Approximate values from a learned model for real and hypothetical materials (not first-principles results).

At the ML-r2SCAN level, an amorphous SiO2–HfO2 dielectric stack incorporating a layer of Po–Ti–O with cation fractions of 50% Po and 50% Ti (remark: a learned potential made the glass; this method failed a lab check; the HfO2 is largely crystalline) shows a V_th shift of -0.741 V.
At the ML-r2SCAN level, amorphous SiO2/HfO2 with an oxide layer of 50% B and 50% Ra (remark: a learned potential made the glass; this method failed a lab check; the HfO2 is largely crystalline) shows a V_th shift of -0.931 V.
According to ML-r2SCAN, an amorphous SiO2–HfO2 dielectric stack incorporating a layer of Ge–Ce–O with cation fractions of 75% Ge and 25% Ce (remark: a learned potential made the glass; this method failed a lab check; the HfO2 is largely crystalline) has a V_th shift of -0.296 V.
At the ML-r2SCAN level, a-SiO2/a-HfO2 (Sr oxide layer, 3.6×10¹⁴ cations cm⁻²) (remark: a learned potential made the glass; this method failed a lab check; the HfO2 is largely crystalline) shows a V_th shift of -1.148 V.
At the ML-r2SCAN level, an amorphous SiO2/HfO2 stack with an oxide layer whose cations are 50% indium and 50% sodium at a combined areal density of 10.9×10¹⁴ cm⁻² (remark: a learned potential made the glass; this method failed a lab check; the HfO2 is largely crystalline) shows a V_th shift of -0.976 V.
According to ML-r2SCAN, amorphous SiO2/HfO2 with an oxide layer of 75% Sc and 25% La (remark: a learned potential made the glass; this method failed a lab check; the HfO2 is largely crystalline) has a V_th shift of -0.282 V.
According to ML-r2SCAN, amorphous SiO2/HfO2 with an oxide layer of 75% Sr and 25% Al (remark: a learned potential made the glass; this method failed a lab check; the HfO2 is largely crystalline) has a V_th shift of -0.889 V.
According to ML-r2SCAN, an amorphous SiO2–HfO2 dielectric stack incorporating a layer of W–Zr–O with cation fractions of 50% W and 50% Zr (remark: a learned potential made the glass; this method failed a lab check; the HfO2 is largely crystalline) has a V_th shift of -0.150 V.
According to ML-r2SCAN, an amorphous SiO2–HfO2 dielectric stack incorporating a layer of P–Sr–O with cation fractions of 50% P and 50% Sr (remark: a learned potential made the glass; this method failed a lab check; the HfO2 is largely crystalline) has a V_th shift of -0.692 V.
According to ML-r2SCAN, an amorphous SiO2–HfO2 dielectric stack incorporating a layer of Th–In–O with cation fractions of 75% Th and 25% In (remark: a learned potential made the glass; this method failed a lab check; the HfO2 is largely crystalline) has a V_th shift of -0.303 V.
According to ML-r2SCAN, an amorphous SiO2–HfO2 dielectric stack incorporating a layer of Zn–Sr–O with cation fractions of 50% Zn and 50% Sr (remark: a learned potential made the glass; this method failed a lab check; the HfO2 is largely crystalline) has a V_th shift of -0.840 V.
At the ML-r2SCAN level, an amorphous SiO2–HfO2 dielectric stack incorporating a layer of Ho–Ga–O with cation fractions of 50% Ho and 50% Ga (remark: a learned potential made the glass; this method failed a lab check; the HfO2 is largely crystalline) shows a V_th shift of -0.152 V.